Neural-network predictions:

## Cu2AsPd6 (P6/mmm)
ML-r2SCAN results
bulk modulus B: 167 GPa

## Co2NbTi6 (P-31m)
ML-r2SCAN results
bulk modulus B: 138 GPa